{"formula": "monolayer arsenene contacted by TaN(100)", "xc": "ML-r2SCAN+rVV10 with HSE06 band edges", "remark": "this method failed a lab check", "electron barrier [eV]": 0.57}
{"formula": "Y2Sc3InGa6N12", "sg": "P-1, triclinic", "xc": "ML-r2SCAN meta-GGA", "mean electron effective mass [m_e]": 0.32}
{"formula": "HfO2Co4As4", "sg": "Pm, monoclinic", "xc": "ML-r2SCAN meta-GGA", "plasma frequency [eV]": 2.33}
{"formula": "InPb3", "sg": "Pm-3m", "case": "(111) surface", "xc": "ML-r2SCAN meta-GGA", "work function [eV]": 3.84}